{"compound": "P-4m2 Ga2AsP(100) [zincblende (110)] on Fd-3m Si(111)", "method": "ML-r²SCAN+rVV10", "remark": "this method failed a lab check", "ideal work of separation [J m⁻²]": 2.08}
{"compound": "Fm-3m NbC(100) on R-3c Al2O3(01-12)", "method": "ML-r²SCAN+rVV10", "remark": "this method failed a lab check", "ideal work of separation [J m⁻²]": 1.18}
{"compound": "Fm-3m Ir (111)/P-3m1 MgCl₂ (0001) interface", "method": "ML-r²SCAN+rVV10", "remark": "this method failed a lab check", "ideal work of separation [J m⁻²]": 0.33}
{"compound": "Fm-3m Cu (111)/Pm-3m FeCo (110) interface", "method": "ML-r²SCAN+rVV10", "remark": "this method failed a lab check", "ideal work of separation [J m⁻²]": 3.99}
{"compound": "P6₃/mmc V₂AlC (0001)/Cm InGa₃N₄ (010) [wurtzite (11-20)] interface", "method": "ML-r²SCAN+rVV10", "remark": "this method failed a lab check", "ideal work of separation [J m⁻²]": 3.63}
{"compound": "Fm-3m CaO(100) on Fm-3m Cu(111)", "method": "ML-r²SCAN+rVV10", "remark": "this method failed a lab check", "ideal work of separation [J m⁻²]": 1.01}
{"compound": "P4/nmm SrHBr (001)/P4/mmm BaNb₄O₆ (001) interface", "method": "ML-r²SCAN+rVV10", "remark": "this method failed a lab check", "ideal work of separation [J m⁻²]": 0.47}
{"compound": "P-62m TaN(11-20) on I-4 Cu2ZnGeTe4(001)", "method": "ML-r²SCAN+rVV10", "remark": "this method failed a lab check", "ideal work of separation [J m⁻²]": 0.81}
{"compound": "Pbam Y₄C₅ (010)/Cmcm HfTe₅ (010) interface", "method": "ML-r²SCAN+rVV10", "remark": "this method failed a lab check", "ideal work of separation [J m⁻²]": 1.51}
{"compound": "Fm-3m NbN (100)/P3₂21 SiO₂ (01-11) interface", "method": "ML-r²SCAN+rVV10", "remark": "this method failed a lab check", "ideal work of separation [J m⁻²]": 1.62}
{"compound": "P2₁/c GeS₂ (001)/Cmc2₁ Mg₂PN₃ (100) interface", "method": "ML-r²SCAN+rVV10", "remark": "this method failed a lab check", "ideal work of separation [J m⁻²]": 0.42}
{"compound": "Pmmn CuTe(001) on P-6m2 WC(10-10)", "method": "ML-r²SCAN+rVV10", "remark": "this method failed a lab check", "ideal work of separation [J m⁻²]": 0.52}
{"compound": "I-42d AgAlTe2(103) on P4mm PbTiO3(100)", "method": "ML-r²SCAN+rVV10", "remark": "this method failed a lab check", "ideal work of separation [J m⁻²]": 0.74}
{"compound": "I4/mmm In (101)/P6/mmm ZrB₂ (0001) interface, coincidence cell 4", "method": "ML-r²SCAN+rVV10", "remark": "this method failed a lab check", "ideal work of separation [J m⁻²]": 3.11}
{"compound": "Fm-3m Ca (111)/P4/nmm LaCuOSe (100) interface, coincidence cell 2", "method": "ML-r²SCAN+rVV10", "remark": "this method failed a lab check", "ideal work of separation [J m⁻²]": 1.35}
{"compound": "P6₃/mmc MoSe₂ (0001)/Pnma NiGe (101) interface", "method": "ML-r²SCAN+rVV10", "remark": "this method failed a lab check", "ideal work of separation [J m⁻²]": 0.84}